# Neural-network predictions for materials that may not exist (not simulated directly)

[ML-r²SCAN] monoclinic Fe6K8La12Si25Zn9 (Pm): rigidity modulus = 34 GPa
[ML-r²SCAN] tetragonal Co3HfPt2 (P4mm): rigidity modulus = 78 GPa
[ML-r²SCAN] tetragonal PdPtSn2 (P4/mmm): rigidity modulus = 25 GPa
[ML-r²SCAN] tetragonal AgAl3Gd2Pd4 (P-4m2): rigidity modulus = 23 GPa
[ML-r²SCAN] orthorhombic BiCu7Ni10P8Y2 (Cmcm): rigidity modulus = 63 GPa
[ML-r²SCAN] orthorhombic CoEr2Mg11 (Pnn2): rigidity modulus = 22 GPa
[ML-r²SCAN] orthorhombic Be3Bi2Ga5 (Ibam): rigidity modulus = 27 GPa
[ML-LDA] monoclinic Ga4Pt3 (C2/m): rigidity modulus = 40 GPa
[ML-r²SCAN] monoclinic MoO8V2 (C2/m): rigidity modulus = 54 GPa
[ML-GGA-PBEsol] trigonal Al2In2N2Ta (P-3m1): rigidity modulus = 49 GPa
[ML-r2SCAN+rVV10] H13C9NO2 (Cm): rigidity modulus = 5 GPa
[ML-r²SCAN] tetragonal RhW4Zr5 (P4/mmm): rigidity modulus = 46 GPa